Machine-learning estimates for materials that may not exist

Calculations on ZnAl10O16 in R3m with ML-r²SCAN yield an isotropic average of the lattice thermal conductivity tensor at 300 K without isotopic disorder (phonon Boltzmann equation, r2SCAN meta-GGA) of 22 W m⁻¹ K⁻¹.
Calculations on B2 rubidium chloride (at 300 K) with ML-r2SCAN+rVV10 yield an isotopically pure κph of 1.8 W m⁻¹ K⁻¹.
Calculations on Er2B2IClO5 in R-3m (at 300 K) with ML-r²SCAN yield an isotopically pure κph of 3 W m⁻¹ K⁻¹.
With ML-r²SCAN, we obtain for BaYZr2O5N in P1 (at 300 K) an isotopically pure κph of 2.6 W m⁻¹ K⁻¹.
With ML-r2SCAN+rVV10, we obtain for Rb2KZnBr5 in I4/mcm an isotropic average of the lattice thermal conductivity tensor at 300 K without isotopic disorder (phonon Boltzmann equation, r2SCAN meta-GGA) of 0.4 W m⁻¹ K⁻¹.
Calculations on Sr2BN2Cl in Pnma (at 300 K) with ML-r²SCAN yield an isotopically pure κph of 2.5 W m⁻¹ K⁻¹.
With ML-r²SCAN, we obtain for RbNaBaI3Br in Pnma (temperature: 300) an isotropic average of the lattice thermal conductivity tensor at 300 K without isotopic disorder (phonon Boltzmann equation, r2SCAN meta-GGA) of 0.3 W m⁻¹ K⁻¹.
With ML-r²SCAN, we obtain for PbGaTaO5 in C2/c (temperature: 300) an isotropic average of the lattice thermal conductivity tensor at 300 K without isotopic disorder (phonon Boltzmann equation, r2SCAN meta-GGA) of 2.1 W m⁻¹ K⁻¹.
With ML-r²SCAN, we obtain for KAgNpS3 in Pmn21 (at 300 K) an isotopically pure κph of 1.2 W m⁻¹ K⁻¹.
With ML-r²SCAN, we obtain for CsLaSiO4 in Pnma (at 300 K) an isotopically pure κph of 1.8 W m⁻¹ K⁻¹.
Calculations on KCoO2 in P4/nmm (at 300 K) with ML-r2SCAN+U yield an isotopically pure κph of 8 W m⁻¹ K⁻¹.
With ML-r²SCAN, we obtain for Ca6N3Cl2Br in P-3m1 an isotropic average of the lattice thermal conductivity tensor at 300 K without isotopic disorder (phonon Boltzmann equation, r2SCAN meta-GGA) of 5 W m⁻¹ K⁻¹.
Calculations on KBa2SnAs3 in P3m1 with ML-r2SCAN+rVV10 yield an isotropic average of the lattice thermal conductivity tensor at 300 K without isotopic disorder (phonon Boltzmann equation, r2SCAN meta-GGA) of 1.5 W m⁻¹ K⁻¹.
Calculations on Sc2AlN3 in R3m (at 300 K) with ML-r²SCAN yield an isotopically pure κph of 31 W m⁻¹ K⁻¹.
With ML-r²SCAN, we obtain for LaAlO3 (lanthanum aluminum oxide) in Cmcm (at 300 K) an isotopically pure κph of 4 W m⁻¹ K⁻¹.
With ML-r²SCAN, we obtain for Mg2Mo3O8 in P63mc (temperature: 300) an isotropic average of the lattice thermal conductivity tensor at 300 K without isotopic disorder (phonon Boltzmann equation, r2SCAN meta-GGA) of 18 W m⁻¹ K⁻¹.
Calculations on Cd2MoTc2O12 in C2/c (temperature: 300) with ML-r²SCAN yield an isotropic average of the lattice thermal conductivity tensor at 300 K without isotopic disorder (phonon Boltzmann equation, r2SCAN meta-GGA) of 0.9 W m⁻¹ K⁻¹.
With ML-r²SCAN, we obtain for CsTbCdSe3 in Cmcm an isotropic average of the lattice thermal conductivity tensor at 300 K without isotopic disorder (phonon Boltzmann equation, r2SCAN meta-GGA) of 1.1 W m⁻¹ K⁻¹.
With ML-r²SCAN, we obtain for BiAlO3 in Pnma (at 300 K) an isotopically pure κph of 4 W m⁻¹ K⁻¹.
With ML-r²SCAN, we obtain for Zn2AlCr3S8 in R-3m (at 300 K) an isotopically pure κph of 19 W m⁻¹ K⁻¹.
With ML-r²SCAN, we obtain for HfTi2N4 in P2/c an isotropic average of the lattice thermal conductivity tensor at 300 K without isotopic disorder (phonon Boltzmann equation, r2SCAN meta-GGA) of 5 W m⁻¹ K⁻¹.
With ML-r²SCAN, we obtain for TiCrFeAl in F-43m (at 300 K) an isotopically pure κph of 30 W m⁻¹ K⁻¹.
With ML-r2SCAN+U, we obtain for BaNi2(TaO4)2 in Im-3 (at 300 K) an isotopically pure κph of 5 W m⁻¹ K⁻¹.
With ML-r²SCAN, we obtain for Sr3SiO in Pnma an isotropic average of the lattice thermal conductivity tensor at 300 K without isotopic disorder (phonon Boltzmann equation, r2SCAN meta-GGA) of 2.4 W m⁻¹ K⁻¹.